ML-r2SCAN+rVV10 with HSE06 band edges gives the LaInO₃(100) (orthorhombic perovskite type)/Sb(0001) interface an n-type Schottky barrier height of 1.46 eV.
ML-r2SCAN+rVV10 with HSE06 band edges predicts that Ca(001) on Ta2O5(110) (B-type pentoxide structure) has an n-type Schottky barrier height of 0.49 eV.
ML-r2SCAN+rVV10 with HSE06 band edges gives the KCl(001) (rock salt type)/Fe(110) interface an n-type Schottky barrier height of 2.33 eV.
ML-r2SCAN+rVV10 with HSE06 band edges predicts that the PbF₂(111) (fluorite type)/Fe(110) interface has an n-type Schottky barrier height of 2.25 eV.
ML-r2SCAN+rVV10 with HSE06 band edges predicts that the Sr-ended SrZrO₃(101) (orthorhombic perovskite type)/Cr(110) interface has an n-type Schottky barrier height of 1.24 eV.
ML-r2SCAN+rVV10 with HSE06 band edges gives the LiYF₄(112) (scheelite type)/CuAu(101) interface an n-type Schottky barrier height of 4.49 eV.
ML-r2SCAN+rVV10 with HSE06 band edges predicts that the YTaO₄(−111) (M′-fergusonite type)/Pt(111) interface has an n-type Schottky barrier height of 2.65 eV.
ML-r2SCAN+rVV10 with HSE06 band edges predicts that the CaF₂(110) (fluorite type)/CoAl(110) interface has an n-type Schottky barrier height of 3.82 eV.
ML-r2SCAN+rVV10 with HSE06 band edges predicts that Ni(111) on SiC(11−20) (4H structure) has an n-type Schottky barrier height of 1.60 eV.
ML-r2SCAN+rVV10 with HSE06 band edges predicts that the TiO₂(110) (rutile structure)/Be(0001) interface has an n-type Schottky barrier height of 0.38 eV.
ML-r2SCAN+rVV10 with HSE06 band edges predicts that the In₂O₃(110) (bixbyite structure)/Na(110) interface has an n-type Schottky barrier height of -0.54 eV.
ML-r2SCAN+rVV10 with HSE06 band edges predicts that the Ca-ended CaTiO₃(010) (orthorhombic perovskite type)/Sn(100) interface has an n-type Schottky barrier height of 0.77 eV.
ML-r2SCAN+rVV10 with HSE06 band edges gives Pb(001) on Zr-ended CaZrO3(010) (orthorhombic perovskite structure) an n-type Schottky barrier height of 2.17 eV.
ML-r2SCAN+rVV10 with HSE06 band edges gives the LiTaO₃(10−10) (lithium niobate type)/Co(0001) interface an n-type Schottky barrier height of 1.44 eV.
ML-r2SCAN+rVV10 with HSE06 band edges gives the Sb₂O₃(100) (valentinite type)/Pt₃Sn(111) interface an n-type Schottky barrier height of 1.50 eV.
ML-r2SCAN+rVV10 with HSE06 band edges gives the LaScO₃(100) (orthorhombic perovskite type)/CuAu(101) interface an n-type Schottky barrier height of 2.77 eV.
ML-r2SCAN+rVV10 with HSE06 band edges gives NiAl(110) on GaPO4(01−12) (berlinite structure) an n-type Schottky barrier height of 2.31 eV.
ML-r2SCAN+rVV10 with HSE06 band edges predicts that the KCl(110) (rock salt type)/La(111) interface has an n-type Schottky barrier height of 1.32 eV.
ML-r2SCAN+rVV10 with HSE06 band edges predicts that Zn(0001) on YF3(010) (β-YF3 structure) has an n-type Schottky barrier height of 3.57 eV.
ML-r2SCAN+rVV10 with HSE06 band edges predicts that Rh(001) on KCl(110) (rock salt structure) has an n-type Schottky barrier height of 2.57 eV.
ML-r2SCAN+rVV10 with HSE06 band edges gives the BiOCl(001) (matlockite type)/Pb(001) interface an n-type Schottky barrier height of -0.15 eV.
ML-r2SCAN+rVV10 with HSE06 band edges predicts that the KBr(110) (rock salt type)/In(101) interface has an n-type Schottky barrier height of 2.18 eV.
ML-r2SCAN+rVV10 with HSE06 band edges predicts that the BaWO₄(101) (scheelite type)/Y(0001) interface has an n-type Schottky barrier height of 0.98 eV.
ML-r2SCAN+rVV10 with HSE06 band edges predicts that the Ta₃N₅(011) (pseudobrookite type)/Cd(0001) interface has an n-type Schottky barrier height of -0.03 eV.
ML-r2SCAN+rVV10 with HSE06 band edges predicts that the YAlO₃(001) (orthorhombic perovskite type)/Ru(0001) interface has an n-type Schottky barrier height of 3.54 eV.
ML-r2SCAN+rVV10 with HSE06 band edges predicts that the Li₂O(111) (antifluorite type)/Ni(111) interface has an n-type Schottky barrier height of 5.03 eV.
ML-r2SCAN+rVV10 with HSE06 band edges predicts that Ni(111) on CaTiO3(100) (orthorhombic perovskite structure) has an n-type Schottky barrier height of 0.24 eV.
ML-r2SCAN+rVV10 with HSE06 band edges gives the BaF₂(111) (fluorite type)/Ru(0001) interface an n-type Schottky barrier height of 3.39 eV.
ML-r2SCAN+rVV10 with HSE06 band edges predicts that the ZnTiO₃(0001) (ilmenite type)/Pb(111) interface has an n-type Schottky barrier height of 1.83 eV.
ML-r2SCAN+rVV10 with HSE06 band edges predicts that the TiO2-ended BaTiO₃(001) (cubic perovskite type)/AgMg(110) interface has an n-type Schottky barrier height of -0.07 eV.
ML-r2SCAN+rVV10 with HSE06 band edges predicts that the BaF₂(110) (fluorite type)/Sb(0001) interface has an n-type Schottky barrier height of 4.93 eV.
ML-r2SCAN+rVV10 with HSE06 band edges gives the BaO-ended BaTiO₃(001) (cubic perovskite type)/Re(0001) interface an n-type Schottky barrier height of 1.98 eV.